Estimates for ideal, clean interfaces

Q: What does ML-r²SCAN+rVV10 give for CuZn(110)/Bi$_2$O$_3$(010) (remark: this method failed a lab check: a work of adhesion's change between two substrates)?
A: The work of separation is 0.6 J/m².